CuSO3 in P21/c by ML-r2SCAN+rVV10 shifted to the HSE06 gap => estimated absorption edge offset above E_g 0.042 eV
C14H18F6As2O2 in Pmmm by ML-r2SCAN+rVV10 shifted to the HSE06 gap => estimated absorption edge offset above E_g 0.110 eV